Calculated results with some random noise added

approximate hybrid DFT (HSE06) predicts that C interstitial migration in indium phosphide (InP) (q=0, unpaired electrons: 2) (remark: If the spin changes on the way, to 0 unpaired electrons, the barrier in r2SCAN could be as low as 1.05 eV; If the spin changes on the way, to 0 unpaired electrons, the barrier in HSE06 could be as low as 1.12 eV) has an E_mig for 3D diffusion of 1.59 eV.
approximate DFT (r2SCAN) predicts that Mn migration by the interstitial mechanism in InGaZnO4 (space group P2/m) (ordered crystalline, charge +3, unpaired electrons: 4) (remark: In r2SCAN a form with the displaced host atom further from the guest, or the host further rearranged, lies up to 0.1 eV below the lowest compact form) has an E_m along [0 1 0] of 1.54 eV.
approximate DFT (r2SCAN) gives Zn interstitial migration in rutile tin dioxide (space group P42/mnm, no. 136) (q=+2) (remark: The lowest form's or the saddle's largest moves, in the smaller cell and then in HSE06, add up to over 0.8 Å, so HSE06's value is less sure) an E_m along [0 0 1] of 0.08 eV.
approximate DFT (r2SCAN) predicts that Hf interstitial migration in germanium (Ge) (q=+2, unpaired electrons: 2) has an E_mig for 3D diffusion of 1.27 eV.
approximate DFT (r2SCAN) gives the S–vacancy pair moving on the O sublattice in corundum alumina (space group R-3c, no. 167) (q=0) (remark: At the highest saddle the closed shell isn't the lowest electronic state) a 2D migration barrier in the (0 0 1) plane of 4.64 eV.
approximate DFT (r2SCAN) predicts that the Mn–vacancy pair moving on the Al sublattice in aluminum (Al) has an E_mig for 3D diffusion of 1.25 eV.
approximate DFT (r2SCAN) gives La interstitial migration in orthorhombic disilicon dinitride oxide (space group Cmc21, no. 36) (q=+3) an E_m along [0 0 1] of 2.19 eV.
approximate DFT (r2SCAN) gives Ga interstitial migration in hexagonal lanthanum oxide (space group P-3m1, no. 164) (q=+1) a 2D migration barrier in the (0 0 1) plane of 1.64 eV.
approximate hybrid DFT (HSE06) predicts that Mg interstitial migration in rutile germanium dioxide (space group P42/mnm, no. 136) (q=+2) has an E_m along [0 0 1] of 0.09 eV.
approximate DFT (r2SCAN) gives P migration by the vacancy mechanism in AlN (space group P63mc) (wurtzite, on N's site, paired with a vacancy of N, charge +1) a 2D migration barrier in the (0 0 1) plane of 4.82 eV.
approximate hybrid DFT (HSE06) predicts that Pd migration by the interstitial mechanism in HfO2 (space group P21/c) (monoclinic, charge 0) has a 2D migration barrier in the (1 0 0) plane of 2.57 eV.
approximate DFT (r2SCAN) gives the vanadium–vacancy pair moving on the Ni sublattice in fluorite-type nickel disilicide (space group Fm-3m, no. 225) (remark: The search reached its limit of time before it had tried every likely hop, so a lower path is likelier than usual; The final single points moved r2SCAN's barrier by +0.37 eV, so it depends on the k-points, or on which electronic state a run finds; In r2SCAN the search met a form with two or more host atoms on other elements' sites, 2.4 eV under the path's top) an E_mig for 3D diffusion of 3.56 eV.
approximate DFT (r2SCAN) gives the B–vacancy pair moving on the Si sublattice in 4H-silicon carbide (space group P63mc, no. 186) (q=-2, unpaired electrons: 3) a 2D migration barrier in the (0 0 1) plane of 3.36 eV.
approximate DFT (r2SCAN) gives the Re–vacancy pair moving on the Ta sublattice in bcc tantalum (space group Im-3m, no. 229) an E_mig for 3D diffusion of 2.39 eV.
approximate DFT (r2SCAN) predicts that Ca interstitial migration in orthorhombic yttrium fluoride (space group Pnma, no. 62) (q=+2) has an E_m along [0 1 0] of 0.6 eV.
approximate hybrid DFT (HSE06) gives N interstitial migration in magnesium oxide (MgO) (q=+1, unpaired electrons: 2) an E_mig for 3D diffusion of 2.52 eV.
approximate hybrid DFT (HSE06) predicts that Ge interstitial migration in zircon-type hafnium silicate (space group I41/amd, no. 141) (q=0) (remark: The lowest form's or the saddle's largest moves, in the smaller cell and then in HSE06, add up to over 0.8 Å, so HSE06's value is less sure) has an E_m along [0 0 1] of 0.36 eV.
approximate DFT (r2SCAN) predicts that the Pt–vacancy pair moving on the Co sublattice in hcp cobalt (space group P63/mmc, no. 194) has an E_mig for 3D diffusion of 0.8 eV.
approximate DFT (r2SCAN) predicts that Br interstitial migration in α-quartz silica (space group P3221, no. 154) (q=-1) (remark: The lowest form's or the saddle's largest moves, in the smaller cell and then in HSE06, add up to over 0.8 Å, so HSE06's value is less sure) has an E_m along [0 0 1] of 0.18 eV.
approximate DFT (r2SCAN) predicts that Ca migration by the interstitial mechanism in YOF (space group R-3m) (rhombohedral, charge +2) (remark: In r2SCAN the search met a form with two or more host atoms on other elements' sites, 2.2 eV under the path's top) has an E_mig for 3D diffusion of 3.63 eV.
approximate DFT (r2SCAN) predicts that Au interstitial migration in bixbyite yttrium oxide (space group Ia-3, no. 206) (q=+1) has an E_mig for 3D diffusion of 0.33 eV.
approximate DFT (r2SCAN) gives Pd interstitial migration in rhombohedral lithium tantalate (space group R3c, no. 161) (q=+2, unpaired electrons: 2) (remark: If the spin changes on the way, to 0 unpaired electrons, the barrier in r2SCAN could be as low as 1.75 eV; If the spin changes on the way, to 0 unpaired electrons, the barrier in HSE06 could be as low as 1.71 eV) an E_mig for 3D diffusion of 1.97 eV.
approximate DFT (r2SCAN) predicts that Si migration by the interstitial mechanism in CaF2 (space group Fm-3m) (fluorite-type, charge 0) has an E_mig for 3D diffusion of 0.76 eV.
approximate DFT (r2SCAN) predicts that the Hf–vacancy pair moving on the Ga sublattice in gallium phosphide (GaP) (q=-2) has an E_mig for 3D diffusion of 2.03 eV.
approximate DFT (r2SCAN) predicts that S interstitial migration in tetragonal strontium titanate (space group I4/mcm, no. 140) (q=0) has an E_mig for 3D diffusion of 1.01 eV.
approximate DFT (r2SCAN) predicts that Sn migration by the interstitial mechanism in CdTe (space group F-43m) (zinc-blende, charge +2) has an E_mig for 3D diffusion of 0.97 eV.
approximate DFT (r2SCAN) predicts that Si migration by the vacancy mechanism in Ti (space group P63/mmc) (hcp, on Ti's site, paired with a vacancy of Ti) has a 2D migration barrier in the (0 0 1) plane of 1.67 eV.
approximate DFT (r2SCAN) gives Au interstitial migration in bulk 2H-tungsten disulfide (space group P63/mmc, no. 194) (q=+1) (remark: r2SCAN's barrier changed by -0.10 eV from the smaller supercell to the larger, so it may not be converged in the cell's size) a 2D migration barrier in the (0 0 1) plane of 0.37 eV.
approximate DFT (r2SCAN) predicts that In interstitial migration in hexagonal boron nitride (space group P63/mmc, no. 194) (q=+1) has a 2D migration barrier in the (0 0 1) plane of 0.44 eV.
approximate hybrid DFT (HSE06) predicts that Cl interstitial migration in ordered zinc-blende As2GaIn (space group P-4m2, no. 115) (q=+1) has a 2D migration barrier in the (0 0 1) plane of 1.13 eV.
approximate hybrid DFT (HSE06) predicts that the N–vacancy pair moving on the O sublattice in bixbyite indium oxide (space group Ia-3, no. 206) (q=+1) has an E_mig for 3D diffusion of 1.89 eV.
approximate DFT (r2SCAN) predicts that Sn interstitial migration in silicon (Si) (q=0) (remark: In r2SCAN a form with the displaced host atom further from the guest, or the host further rearranged, lies up to 0.1 eV below the lowest compact form) has an E_mig for 3D diffusion of 0.95 eV.